Approximate values: calculated results with some random noise added.

At the approximate DFT-r2SCAN level, the upper bound on the migration barrier (within the (2 0 -1) plane) for Mn migration by the interstitial mechanism in Al2O3 (C2/m, θ-phase, charge 0, unpaired electrons: 3) is about 2.3 eV.
The approximate DFT-r2SCAN upper bound on the migration barrier (in all three dimensions) for Br migration by the interstitial mechanism in YOF (R-3m, rhombohedral, charge -1) (remark: In r2SCAN a form with the displaced host atom further from the guest, or the host further rearranged, lies up to 0.3 eV below the lowest compact form) is 2.6 eV.
Entry for molybdenum diffusing interstitially in corundum aluminium oxide (charge state +2, unpaired electrons: 2) (remark: 1 of the search's elastic bands or relaxations gave no result, which could hide a lower path): approximate DFT-r2SCAN upper bound on the migration barrier (in all three dimensions) = about 4.17 eV.
The upper bound on the migration barrier (in all three dimensions) that approximate DFT-r2SCAN assigns to aluminum diffusing interstitially in rutile stannic oxide (charge state +3) is 2.4 eV.
In approximate DFT-r2SCAN, the upper bound on the migration barrier (in all three dimensions) associated with silicon diffusing interstitially in bulk 2H-tungsten(IV) selenide (charge state 0) is 1.46 eV.
The approximate DFT-r2SCAN number for the upper bound on the migration barrier (in all three dimensions) of Ti migration by the vacancy mechanism in ZrO2 (P21/c, monoclinic, on Zr's site, paired with a vacancy of Zr, charge -4) is 3.77 eV.
Next is zinc diffusing interstitially in tetragonal zirconium oxide (charge state 0) (remark: The r2SCAN search in the smaller supercell gave a path whose top lies 0.3 eV above this path's highest saddle in that same cell; With this defect the whole of the smaller supercell can distort from the tetragonal structure, and fall in r2SCAN by 1.5 eV; The lowest form's or the saddle's largest moves, in the smaller cell and then in HSE06, add up to over 0.8 Å, so HSE06's value is less sure), where approximate DFT-r2SCAN puts the upper bound on the migration barrier (in all three dimensions) at 1.7 eV.
When palladium diffusing interstitially in wurtzite aluminium nitride (charge state 0) is treated with approximate DFT-r2SCAN, the upper bound on the migration barrier (in all three dimensions) is about 1.9 eV.
